Estimated by a model fitted to DFT

- Ca(111) (Fm-3m) on a BaSiO3(001) (P212121) substrate: ML-r2SCAN+rVV10 (remark: this method failed a lab check: work of separation) work of separation 0.7 J/m²
- Pd7Se2(001) (P21/c) on a CaO(100) (Fm-3m) substrate: ML-r2SCAN+rVV10 (remark: this method failed a lab check: work of separation) work of separation 0.9 J/m²